Crystal & Space group & Case & Method & Remark & Result \\
\hline
Rh3PO4 & I4mm & - & ML-r2SCAN & - & estimated band gap 0.0 eV \\
amorphous La2O3–TiO2 (37.9 mol% La2O3, 62.1 mol% TiO2) & - & - & ML-r²SCAN with HSE06's shift & a learned potential made the glass; this method failed a lab check & estimated Tauc gap 4.6 eV \\
Si(110)–LuB2 interface, with segregated C & - & - & ML-r²SCAN with HSE06 band edges & this method failed a lab check & electron barrier 0.5 eV \\
magnesium cadmium zinc sulfide (MgCdZn2S4) & P-4m2 & point defect Zn_Cd, under the most favorable growth conditions for the defect & ML-r²SCAN+rVV10 with HSE06 band edges & further charges may be stable & formation energy with Fermi level in mid gap -0.1 eV \\
InP(001)–Hf2Si interface & - & - & ML-r2SCAN & - & interface energy 0.2 J/m² \\
Mn17Al12 intermetallic & I-43m & - & ML-r2SCAN & - & phonon-limited resistivity at 300 K 142 μΩ cm \\
SrHf0.5Ti0.5O3/KTaO3 on SrTiO3(001) & - & - & an ML model of a dielectric-dependent hybrid+SOC & this method failed a lab check & hole barrier from the first layer into the second 0.1 eV \\
bismuth yttrium telluride (BiYTe3) & R3m & point defect Sn_Bi & ML-DD-RSH-CAM & further charges may be stable & transition level above valence band (0/-1) 0.0 eV \\
amorphous As45Ge40Ga12Si3 & - & - & ML-r²SCAN+D3 & a learned potential made the glass & estimated gap without tail states 1.5 eV \\
strontium palladium arsenide (Sr2Pd6As5) & I4/mmm & (114) surface & ML-r2SCAN & - & work function 3.9 eV \\
Se solute in Ru at 700 K & - & - & ML-r2SCAN & - & free energy of segregation to grain boundaries -1.2 eV \\
lanthanum lead antimonide (La5Pb2Sb) & Pbam & - & ML-r2SCAN & - & phonon-limited resistivity at 300 K 182 μΩ cm \\
amorphous Sc45Al41Si14 oxide & - & - & ML-HSE06 & a learned potential made the glass & estimated gap with tail states 5.4 eV \\
zinc tantalum niobium oxide (ZnTaNbO6) & Cm & migration of the niobium vacancy, ion charge: 2, path: the easiest & ML-r²SCAN on a learned potential's paths & - & migration barrier 2.5 eV \\
largely disordered WY/HfO2 interface, with 4.5 interfacial O atoms per nm² & - & - & ML-r2SCAN & a learned potential made the glass & unrelaxed work of separation 3.8 J/m² \\
yttrium hafnium zirconium boride (YHfZr2B2) & Cm & - & ML-r2SCAN & - & formation energy -0.5 eV/atom \\